MgBeSn<sub>2</sub>P<sub>4</sub> (I-4), O at the P position (O<sub>P</sub>), at the chemical potential limit most favorable to the defect | ML-r2SCAN with HSE06 band edges (remark: further charges may be stable) | formation energy with Fermi level at valence band top (charge -1): 3.89 eV
CoNi<sub>3</sub>In<sub>4</sub> (C2/m) | ML-r2SCAN meta-GGA | spin polarisation at Fermi level: -6 %
Zr<sub>5</sub>IrRu<sub>4</sub> (P4/mmm) | ML-r2SCAN meta-GGA | states at the Fermi level: 0.375 per eV per atom
Cu<sub>19</sub>Si<sub>15</sub>Sn<sub>3</sub>Ge<sub>3</sub> (R3m) | ML-r2SCAN meta-GGA | mean sound speed: 3.25 km/s
YRh<sub>2</sub>Zn<sub>3</sub> (P6/mmm) | ML-r2SCAN meta-GGA (remark: probably metallic, and in good metals electrons carry most of the heat) | minimum lattice thermal conductivity: 0.822 W/(m K)
NiCu<sub>6</sub>In (P4/mmm) | ML-r2SCAN meta-GGA | elastic constant (C11): 190 GPa
Sr<sub>2</sub>Mn<sub>3</sub>As<sub>2</sub>O<sub>2</sub> (I4/mmm) | ML-r2SCAN meta-GGA | electron Frohlich coupling: 1.42
Sr<sub>2</sub>Mn<sub>3</sub>PtZn<sub>4</sub> (P4mm) | ML-r2SCAN meta-GGA | resistivity times mean free path: 23.7 ×10⁻¹⁶ Ω m²
Rb<sub>3</sub>U<sub>2</sub>AcS<sub>9</sub> (P-3m1) | ML-r2SCAN+rVV10 | electron density of states mass: 12.3 m_e
Ti<sub>2</sub>Cu<sub>8</sub>Si (Immm) | ML-r2SCAN meta-GGA | mean interband ε2 from 800 to 2500 nm: 36.0
Pt<sub>3</sub>Si (P222<sub>1</sub>) | ML-r2SCAN meta-GGA | permittivity at 633 nm (ε2): 25.1
europium disilicide (Cmmm) | ML-r2SCAN meta-GGA | cohesive energy with spin-orbit coupling: 4.30 eV/atom
C<sub>8</sub>H<sub>14</sub>MgN<sub>4</sub>O<sub>8</sub> (P2<sub>1</sub>/c) | ML-r2SCAN+SOC | r2SCAN gap with the coupling: 4.00 eV
YMgInPb<sub>2</sub> (I-4m2) | ML-r2SCAN meta-GGA | elastic constant (C44): 12.6 GPa
Pd<sub>3</sub>Y<sub>4</sub>S<sub>8</sub> (C2/m) | ML-r2SCAN+rVV10 | states at Fermi level with spin-orbit coupling: 0.343 per eV per atom
KFeF3 (P21/m) | ML-r2SCAN+U shifted to the HSE06 gap | refractive index at long wavelengths: 1.471